Predictions of a model fitted to DFT for known or invented materials.

We ran ML-r2SCAN meta-GGA on a tetragonal RhGa3(213) slab in I4/mmm and found that its work function φ is 4.37 eV.